Machine-learning estimates, not calculations

[surrogate r²SCAN+rVV10] Pt(001)/Al-terminated Ti3AlC2(0001) (312 MAX structure) (remark: this method has passed no lab check, and failed one on pairs that react): interfacial work of separation = 5.58 J m-2
[surrogate r²SCAN+rVV10] Fm-3m NbN(100) on P63/mmc PtSn(10-10): interfacial work of separation = 1.3 J m-2
[surrogate r²SCAN+rVV10] hexagonal YSi2(11-20) grown on orthorhombic YSi(001): interfacial work of separation = 1.49 J m-2
[surrogate r²SCAN+rVV10] cubic V3Ge(111) grown on cubic LiTl(100): interfacial work of separation = 2.29 J m-2
[surrogate r²SCAN+rVV10] AgMg(110)/Al2O3(01−12) (corundum structure) (remark: this method failed a lab check: a work of adhesion's change between two substrates): interfacial work of separation = 1.19 J m-2
[surrogate r²SCAN+rVV10] orthorhombic IrSi(010) grown on cubic Li2S(110) (remark: this method failed a lab check: work of separation): interfacial work of separation = 1.04 J m-2
[surrogate r²SCAN+rVV10] orthorhombic TiB(001) grown on orthorhombic RuP2(101) (remark: this method failed a lab check: work of separation): interfacial work of separation = 4.47 J m-2
[surrogate r²SCAN+rVV10] Mg(0001)/HfO2(101) (tetragonal zirconia structure) (remark: this method failed a lab check: a work of adhesion's change between two substrates): interfacial work of separation = 0.64 J m-2
[surrogate r²SCAN+rVV10] orthorhombic LaLuO3(001) grown on orthorhombic SiB3(010): interfacial work of separation = 1.69 J m-2
[surrogate r²SCAN+rVV10] P-6m2 TaN(10-11) on Fm-3m CdF2(111) (remark: this method failed a lab check: work of separation): interfacial work of separation = 2.58 J m-2
[surrogate r²SCAN+rVV10] hexagonal Dy(0001) grown on orthorhombic Nb2C(201): interfacial work of separation = 3.56 J m-2
[surrogate r²SCAN+rVV10] Cmcm TaB(001) on Pbcn W2C(101): interfacial work of separation = 5.34 J m-2
[surrogate r²SCAN+rVV10] hexagonal Ti(10-10) grown on tetragonal BaTiO3(100) (remark: this method failed a lab check: work of separation): interfacial work of separation = 3.34 J m-2
[surrogate r²SCAN+rVV10] tetragonal MgGeAs2(100) grown on cubic CaS(100): interfacial work of separation = 0.74 J m-2
[surrogate r²SCAN+rVV10] tetragonal Pd4S(100) grown on tetragonal InGaP2(100) [zincblende (110)] (remark: this method failed a lab check: work of separation): interfacial work of separation = 2.45 J m-2
[surrogate r²SCAN+rVV10] Zn(0001) on WSi2(101) (molybdenum disilicide structure) (remark: this method has passed no lab check, and failed one on pairs that react): interfacial work of separation = 1.87 J m-2